Output of a DFT surrogate (not first-principles results):

formula & space group & case & functional & remark & result \\
\hline
Tl3Sn3AsSe10 & I-43m & (110) surface & ML-DFT (r2SCAN) & - & ionization energy 5.52 eV \\
Na (110)/Si2N2O (110) (sinoite structure) & - & - & ML-r2SCAN+rVV10 & this method failed a lab check & work of separation 1.45 J/m² \\
crystalline HfTa/amorphous HfO2 interface & - & - & ML-DFT (r2SCAN) & a learned potential made the glass; this method failed a lab check & effective work function 3.60 eV \\
tetragonal Zn12Na (001) & I4/mmm, no. 139 & - & ML-DFT (r2SCAN) & - & work function 3.65 eV \\
Y12Si5S28 & P3 & neutral S vacancy, S-rich & ML-DFT (r2SCAN) & - & formation energy 2.64 eV \\
glassy Te0.64Y0.32Al0.04O1.439N0.254 & - & - & ML-r2SCAN+rVV10 & a learned potential made the glass & Young's modulus 58 GPa \\
monoclinic C5H7LaO2 & P2_1/c, no. 14 & - & ML-r2SCAN+rVV10 & - & estimated band gap 4.37 eV \\
rhombohedral CrCd2P3O8 & R-3, no. 148 & 300 K & ML-r2SCAN+U & - & isotopically pure lattice thermal conductivity 1.93 W/(m K) \\
VN/Ge (110) metal-semiconductor junction & - & - & ML-DFT (r2SCAN) & - & interface energy 1.09 J/m² \\
tetragonal Co4FeGe6 & I-42m, no. 121 & - & ML-DFT (PBEsol) & - & phonon-limited resistivity at 300 K 56 μΩ cm \\
tetragonal Ga5CsTe8 & I-4m2, no. 119 & - & ML-r2SCAN+rVV10 & - & mean electron effective mass 0.261 m_e \\
In in Al at 750 K & - & - & ML-DFT (r2SCAN) & - & free energy of segregation to grain boundaries -0.50 eV \\